Rough figures, taken from calculations and perturbed at random

Calculations on the (Fᵢ + As_Si) complex in low quartz (SiO₂) with approximate HSE06 (remark: F_i can rearrange into a lower defect) yield a binding energy E_b for Fermi level in the middle of the gap (> 0 is attractive) of 1.87 eV. Calculations on the (Y_Zr + La_Zr) complex in zircon (ZrSiO₄) with approximate HSE06 yield a binding energy E_b for La_Zr (q = -1) + Y_Zr (q = -1) -> (La_Zr-Y_Zr) (q = -2) (> 0 is attractive) of -0.19 eV.